# Machine-learning estimates

ML-r2SCAN run on NaZn₂BO₃Cl₂ (No. 62), at 300 K finished: isotopically pure lattice thermal conductivity = 1.10 W/(m K)
ML-r2SCAN run on Fe₈Mn₄Tb (No. 139) finished: plasma frequency = 2.47 eV
ML-r2SCAN run on PdEu₇B₁₆Te₁₆Se₁₆ (10-1) surface (No. 3) finished: surface energy = 0.25 J/m²
ML-r2SCAN+rVV10 run on Si₁₀B₁₅Br₃O₅ (No. 4) finished: mean electron effective mass = 0.72 electron masses
ML-r2SCAN run on Zn₉Mg₂K₃Te₆P₇ (No. 12) finished: formation energy = -0.59 eV per atom
ML-r2SCAN run on Pd₄RhTi₅ (No. 123) finished: plasma frequency = 4.34 eV
ML-r2SCAN run on LiZrCoSi (F-43m) finished: shear modulus = 91 GPa
ML-r2SCAN run on Nb₂ZrNiO₈ (010) surface (No. 15) finished: ionization potential = 7.44 eV
ML-r2SCAN+rVV10 run on body-centered cubic Mo(100)/cubic LuMg(110) (remark: this method failed a lab check) finished: work of separation = 3.42 J/m²
ML-r2SCAN run on MnNbLaSe₂ (No. 119) finished: shear modulus = 33.0 GPa
ML-r2SCAN run on AlMn₄O₆ (No. 167) (remark: without LO-TO splitting) finished: highest zone-center phonon frequency = 693 cm⁻¹
ML-r2SCAN, quasi-harmonic to first order run on Nb₃KO₈ (No. 14) finished: mean linear thermal expansion at 300 K by r2SCAN = 9.1 10⁻⁶/K
an ML model of a dielectric-dependent hybrid with spin–orbit coupling run on PbHf₀.₂₅Ti₀.₇₅O₃/CaSnO₃ heterojunction, strained to LSAT (001) (remark: this method failed a lab check) finished: electron barrier from the first layer into the second = 1.04 eV
ML-r2SCAN run on amorphous Al₀.₇₉La₀.₁₄B₀.₀₇O₁.₃₆₉N₀.₀₈₇ (remark: a learned potential made the glass) finished: static dielectric constant = 10.8
ML-r2SCAN+rVV10 with HSE06 band edges run on GaBiTe (No. 8), F_Te, in the growth that favours it most (remark: further charges may be stable) finished: formation energy with Fermi level in mid gap = 1.50 eV
ML-r2SCAN+rVV10 with HSE06 band edges run on rhombohedral LiPb(01-12)/rhombohedral MgCN₂(01-12) interface (remark: this method failed a lab check) finished: electron barrier = 2.01 eV
ML-r2SCAN with HSE06 band edges run on Mo₈P₅ on a Si(110) substrate (remark: this method failed a lab check) finished: electron barrier = 0.52 eV
ML-r2SCAN run on SnNi₂U (No. 225) finished: bulk modulus = 133 GPa
ML-r2SCAN, quasi-harmonic to first order run on ordered Mg₀.₂₅Zn₀.₇₅Se (No. 121) finished: mean linear thermal expansion at 300 K by r2SCAN = 7.3 10⁻⁶/K
ML-HSE06 with spin–orbit coupling run on Al0.875Ga0.125P0.6875Sb0.3125/AlAs0.6875P0.3125 on ZnSe(001) (remark: this method failed a lab check) finished: hole barrier from the first layer into the second = 0.57 eV
ML-r2SCAN+rVV10 run on LaOF3 (P-1) finished: shear modulus = 22.7 GPa
ML-r2SCAN+rVV10 with HSE06 band edges run on hexagonal ZnS(10-10) [4H polytype] grown on tetragonal PbTiO₃(100) finished: valence offset (film less substrate) = 0.40 eV
ML-r2SCAN with hybrid band edges run on InGaAs₂ channel with an a-SrO dielectric (remark: a learned potential made the glass; this method failed a lab check) finished: electron barrier = 1.82 eV
ML-r2SCAN run on Sr₇PdAl₆O₁₈ (2-1-13) surface (No. 148), from the bulk band edges finished: ionization potential = 5.62 eV
ML-r2SCAN+rVV10, without spin-orbit coupling, over all directions run on PbSn₂Hf₆O₁₈ (No. 15) finished: mean electron effective mass = 0.79 electron masses
ML-r2SCAN run on ZnHf₂ScN (No. 123) finished: plasma frequency = 3.86 eV
ML-RPBE run on Al₃Cu₅ (100) surface (No. 65) finished: adsorption energy of H by RPBE = -0.05 eV
ML-RPBE run on Ga₂ZnZr (010) surface (No. 63) finished: adsorption energy of OH by RPBE = -0.24 eV
ML-r2SCAN with HSE06 band edges run on ZnP₂O₆ (No. 60), Pᵢ (remark: further charges may be stable) finished: transition level above valence band (+1/0) = 4.53 eV
ML-r2SCAN run on Ti₂Pd on a SiGe(001) substrate finished: interface energy = 0.08 J/m²
ML-r2SCAN run on Sn₃ThO₈ (20-1) surface (No. 10) finished: ionization potential = 7.39 eV
an ML model of the study of a defect (r2SCAN, against HSE06's band edges) run on PdS (P42/m), interstitial Li (remark: further charges may be stable) finished: defect's formation energy in mid-gap, under the growth that favours it = 0.18 eV